ML estimates for known or invented materials (not calculations):

When non-crystalline tin boron germanium silicon oxide (Sn0.37B0.32Ge0.21Si0.1O1.84) is calculated with ML-r²SCAN+rVV10 (remark: a learned potential made the glass), the Young's modulus is 69 GPa.

We ran ML-r²SCAN+rVV10 on non-crystalline zinc gallium tin oxide (Zn0.46Ga0.44Sn0.1O1.32) (remark: a learned potential made the glass) and found that its formation energy is -1.80 eV/atom.